ML estimates for possibly hypothetical materials

oxygen in silver at 550 K / ML-DFT (r2SCAN) / GB segregation free energy: -0.4 eV
TaTi (001) in Pm3̄m, cubic / ML-RPBE / RPBE-calculated hydrogen adsorption energy ΔE_H*: -0.8 eV
C12H10CuIN6 in P-1 / ML-r2SCAN+rVV10 / hole mass: 9 m_0
Sn₂Ni₃CuPt in P6₃/mmc, hexagonal / ML-DFT (r2SCAN) / ħω_p: 5.1 eV